## HgCd3Te8 (mercury cadmium telluride) (space group R-3, no. 148), (01-12) face
ML-r²SCAN+rVV10 results
VBM depth below vacuum: 4.9 eV

## Ti23N6 (titanium nitride) (space group Fm-3m, no. 225), neutral missing nitrogen atom, nitrogen-rich environment
ML-r2SCAN results
formation energy E_f: 4.4 eV

## Ca8LaMg2Si2 (calcium lanthanum magnesium silicide) (space group Fm-3m, no. 225)
ML-r2SCAN results
formation enthalpy: -0.2 eV atom⁻¹

## amorphous Sn-Zr-Pb-O (cation ratio Sn:Zr:Pb = 50:44:6)
ML-r²SCAN+rVV10 results
remark: a learned potential made the glass
elastic modulus (E): 122 GPa

## Bi4Ta2O11 (bismuth tantalum oxide) (space group P-1, no. 2), tungsten atom occupying a tantalum lattice site
ML-DD-RSH-CAM results
remark: further charges may be stable
acceptor ionization energy (0/-): 3.7 eV

## PaN(110)/AlPO4(0001) interface
ML-r²SCAN+rVV10 with HSE06 band edges results
remark: this method failed a lab check
electron Schottky barrier: 2.2 eV

## amorphous germanium-antimony-selenium (28 at.% Ge, 11 at.% Sb and 61 at.% Se)
an ML model of a learned potential results
mass density ρm: 4.5 g/cm³

## amorphous Y/Ta-doped SiO2 (12 cation % Y and 7 cation % Ta)
ML-r2SCAN results
remark: a learned potential made the glass
energy of formation: -3.0 eV atom⁻¹

## CaAgScS3 (calcium silver scandium sulfide) (space group P21/m, no. 11), tungsten atom occupying a calcium lattice site
ML-r²SCAN with HSE06 band edges results
remark: further charges may be stable
ε(+/0) − Ev: 0.9 eV

## LuSnAsPt2Rh2 (space group P4/mmm, no. 123)
ML-r2SCAN results
formation enthalpy: -0.7 eV atom⁻¹

## amorphous Sb58Al34Si8 oxide
ML-r²SCAN+rVV10 results
remark: a learned potential made the glass
material density: 4.9 g/cm³

## CuInSe2(101)/YNiSb(110) junction
ML-r²SCAN+rVV10 with HSE06 band edges results
valence band offset Ev(CuInSe2) − Ev(YNiSb): -0.7 eV